Estimated by a model fitted to DFT

When Sc on the Hf sublattice adjacent to I substituting for O in monoclinic HfO2 is calculated with ML-HSE06, the reaction energy gain for I_O(-1) + Sc_Hf(-1) → I_O–Sc_Hf(-2) is 0.45 eV.

We ran surrogate HSE06 on Au on Si's site next to interstitial Cl in Si-I and found that its binding energy (attraction positive) for Au_Si(+1) + Cl_i(+1) → Au_Si–Cl_i(+2) is 0.67 eV.

When Cl replacing a Se atom next to a Ga_Se substitution in zinc-blende ZnSe is calculated with estimated HSE06 (remark: shallow levels aren't counted), the transition level below conduction band (+1/0) is 1.66 eV.

When a complex of Ga on the Si site and a K atom occupying a Si site in zinc-blende SiGe (an ordered alloy) is calculated with surrogate HSE06, the binding energy of the 0 complex is 0.37 eV.

When a complex of a vacant Sb site and Sr occupying one Ga site at nearest-neighbour separation in zinc-blende GaSb is calculated with ML-predicted HSE06, the binding energy (positive if they attract) (Sr_Ga(-1) + v_Sb(+1) → Sr_Ga–v_Sb(0)) is 1.17 eV.

When the first-neighbour pair formed by an interstitial N atom and the C_Si substitutional defect in low quartz (SiO2) is calculated with surrogate HSE06, the energy lowering upon pairing, C_Si(+1) + N_i(+1) → C_Si–N_i(+2) is 1.79 eV.

We ran ML-predicted HSE06 on substitutional nitrogen on the oxygen sublattice beside aluminum replacing a gallium atom in beta-Ga2O3 and found that its binding energy evaluated at the host's own trapped hole's level is -0.53 eV.

We ran estimated HSE06 on the B_Mg-K_i complex in rock-salt MgO and found that its binding energy (positive if they attract) (B_Mg(0) + K_i(+1) → B_Mg–K_i(+1)) is 0.73 eV.

When diffusing S interstitials in the 0 charge state in SnO [P4/nmm] (tetragonal) is calculated with surrogate HSE06, the hopping barrier for long-range diffusion is 0.77 eV.

We ran surrogate HSE06 on an interstitial H atom paired with a single Na interstitial at nearest-neighbour distance in wurtzite AlN [P63mc] and found that its binding energy (positive if they attract) (H_i(-1) + Na_i(+1) → H_i–Na_i(0)) is 0.93 eV.

We ran ML-predicted HSE06 on S migration by the vacancy mechanism in SiC [P63mc] (4H, on C's site, paired with a vacancy of C, charge +2) and found that its energy barrier for diffusion (excluding formation) is 4.7 eV.

When S replacing a P atom paired with a K interstitial in zinc-blende GaP is calculated with surrogate HSE06 (remark: shallow levels aren't counted), the position of the +2/0 level above the VBM is 2.06 eV.

We ran ML-HSE06 on the Sc-on-Hf substitution as a nearest neighbour of the Mn interstitial in HfZrO4 [Pc] (an ordered alloy) and found that its binding energy of the neutral pair is 3.36 eV.

We ran ML-predicted HSE06 on Li on La's site next to interstitial Be in hexagonal La2O3 [P-3m1] (remark: shallow levels aren't counted) and found that its ε(+2/0) above the valence band maximum is 0.99 eV.

When nickel substituting for hafnium next to interstitial iron in hafnon (HfSiO4) is calculated with estimated HSE06, the binding energy (positive if they attract) (Ni_Hf(-2) + Fe_i(+2) → Ni_Hf–Fe_i(0)) is 3.26 eV.

When the La_Be-H_i pair in wurtzite BeO [P63mc] is calculated with ML-estimated HSE06, the pair binding energy at total charge +2 is -0.27 eV.

We ran ML-estimated r2SCAN on the -2 state of C substituting O and migrating via a O vacancy in monoclinic ZrO2 and found that its migration barrier is 2.81 eV.

When interstitial Cl next to interstitial H in α-Al2O3 is calculated with ML-predicted HSE06, the binding energy (positive if they attract) (Cl_i(+1) + H_i(+1) → Cl_i–H_i(+2)) is 0.27 eV.

When interstitially diffusing Zr [+2] in cuprite Cu2O is calculated with ML-estimated r2SCAN, the long-range migration barrier is 0.67 eV.

When Mn interstitial [+3] in Si3N4 [P63/m] (β-phase) is calculated with ML-predicted HSE06, the migration barrier is 0.25 eV.

When Cd on La's site next to a vacancy of La in rhombohedral LaAlO3 [R-3c] is calculated with ML-HSE06, the Fermi-level-dependent binding energy at the conduction band's bottom is -0.25 eV.

We ran ML-predicted HSE06 on the Si-on-Ca substitution adjacent to a single Be atom replacing Ca in CaF2 [Fm-3m] (remark: shallow levels aren't counted) and found that its +4/+3 level, VBM-referenced is 0.18 eV.

When interstitially diffusing Co in charge state +2 in Sc2O3 [Ia-3] (bixbyite) is calculated with ML-r2SCAN, the hopping barrier for long-range diffusion is 1.69 eV.

We ran estimated HSE06 on an extra, interstitial Cl atom beside N replacing an As atom in zinc-blende BAs and found that its binding energy associated with N_As(0) + Cl_i(+1) → N_As–Cl_i(+1) is 1.36 eV.

When one N atom in place of a host O atom and C substituting for O side by side in bixbyite Y2O3 is calculated with estimated HSE06, the binding energy of the pair in charge state +3 is 3.65 eV.

We ran ML-predicted HSE06 on one As atom in place of a host Ge atom immediately neighbouring an interstitial K atom in germanium (remark: shallow levels aren't counted) and found that its +2/0 level relative to the VBM is 0.56 eV.

When Re on Y moving with a neighbouring V_Y carrying total charge +1 in rhombohedral YOF is calculated with ML-HSE06, the activation energy for migration is 3.53 eV.

When Cl at a site normally held by O adjacent to Te occupying one O site in wurtzite ZnO [P63mc] is calculated with surrogate HSE06 (remark: shallow levels aren't counted), the transition level above valence band (+2/+1) is 0.18 eV.

When S on O's site next to interstitial Cu in bixbyite In2O3 is calculated with ML-HSE06, the charge-conserving binding energy for S_O(0) + Cu_i(+1) → S_O–Cu_i(+1) is 0.41 eV.

We ran surrogate r2SCAN on the Re_C-V_C pair with charge 0 in diamond and found that its activation energy for migration is 7.56 eV.

When a Zn substitutional on Ga paired with a vanadium interstitial defect in wurtzite GaN is calculated with ML-estimated HSE, the binding energy (positive if they attract) (between neutral defects) is 3.57 eV.

When an extra Na atom between lattice sites and N at a site normally held by B side by side in h-BN [P63/mmc] is calculated with ML-estimated HSE06, the stabilization energy of the pair in N_B(0) + Na_i(+1) → N_B–Na_i(+1) is 0.62 eV.